Properties predicted by machine learning for known or invented materials

Calculations on Ra2YbRuO6 (Fm-3m) with ML-r2SCAN yield a conduction-band effective mass of 11 mₑ.

With ML-r2SCAN, we obtain for the zinc–titanium anti-site defect pair in ZnGa2TiO6 (R3) (charge: 0) a ΔE for site exchange of a nearby atom pair of 0.7 eV.

With ML-r2SCAN+rVV10, we obtain for La16Te8AsP7 (R-3m) a ħω_p of 2.9 eV.

Calculations on Cr(110) on RuO2(101) (rutile structure) with ML-r2SCAN+rVV10 (remark: this method failed a lab check) yield an interfacial work of separation of 4.2 J m⁻².

With ML-r2SCAN, we obtain for SrLaInO4 (I4mm) a compression modulus of 129 GPa.

With ML-r2SCAN+rVV10, we obtain for amorphous Al30H34N19W17 (ρ = 2.786 g/cm³) (remark: a learned potential made the glass) a Young's modulus of 270 GPa.

Calculations on ZrCr2 on a 6H-SiC(000-1) substrate with ML-r2SCAN with HSE06 band edges (remark: this method failed a lab check) yield an n-type barrier height of 1.5 eV.

With ML-r2SCAN+rVV10, we obtain for the BaSn5Te6(100) surface (C2/m) a surface energy σ of 0.3 J m⁻².

With ML-r2SCAN with HSE06 band edges, we obtain for LaH2 on AlP(001) (remark: this method failed a lab check) an n-type barrier height of 0.2 eV.

Calculations on amorphous SiO2-Nb2O5-Ta2O5 (23.4 mol% Nb2O5 and 3.2 mol% Ta2O5, balance SiO2) with ML-r2SCAN+rVV10 (remark: a learned potential made the glass) yield a Young's modulus of 60 GPa.

With ML-r2SCAN, we obtain for the Ni7La(20-23) surface (P-6m2) a surface energy σ of 1.8 J m⁻².

With ML-r2SCAN, we obtain for Al2Cr7B9 (Cm) a ħω_p of 1.7 eV.

Calculations on Ti3Pt on amorphous SiO2 with ML-r2SCAN (remark: a learned potential made the glass) yield an unrelaxed interfacial separation energy per unit area of 2.8 J m⁻².

Calculations on In2Te5 (C2/m) with ML-HSE06 yield a predicted band-gap energy of 1.2 eV.

Calculations on amorphous Y36B27Si19Hf18 oxide with ML-r2SCAN+rVV10 (remark: a learned potential made the glass) yield a density ρ of 4.9 g/cm³.

With ML-r2SCAN+rVV10, we obtain for monolayer GaTe on Ru(11-20) an unrelaxed separation energy per unit area of 2.3 J m⁻².

Calculations on P-3m1 CaZn2As2(0001) on R-3m RbYS2(10-11) with ML-r2SCAN+rVV10 with HSE06 band edges yield a valence band offset of CaZn2As2 with respect to RbYS2 of 2.2 eV.

Calculations on BaAu3GaS4 (Pnna) with ML-r2SCAN+rVV10 yield a predicted band-gap energy of 2.0 eV.

With ML-HSE06 on a learned potential's paths, we obtain for migration of the Ga vacancy in Ga8As7N (F-43m) (ion charge: 3, path: the easiest) a migration barrier Em of 1.6 eV.

Calculations on Mn at the Al position in Ba3Al2P4 (C2/c) with ML-DD-RSH-CAM (remark: further charges may be stable) yield a trap level Et − Ev (0/−) of 0.5 eV.

Calculations on V8MoCd (C2/m) with ML-r2SCAN yield a predicted band-gap energy of 0.0 eV.

With ML-r2SCAN+rVV10, we obtain for Co2Al9(101) [P21/c] on top of Bi4Si3O12(110) [I-43d] (remark: this method failed a lab check) an interfacial work of separation of 2.0 J m⁻².

With ML-r2SCAN, we obtain for the Na3MgH5(101) surface (I4/mcm) (from the bulk band edges) an ionisation energy of 4.9 eV.

Calculations on the Hg0.25Mg0.75S0.75Te0.25/Zn0.875Cd0.125S0.75Te0.25 heterojunction (substrate: GaAs(110)) with ML-HSE06 + spin-orbit coupling (remark: this method failed a lab check) yield a valence band offset of Hg0.25Mg0.75S0.75Te0.25 with respect to Zn0.875Cd0.125S0.75Te0.25 of -0.1 eV.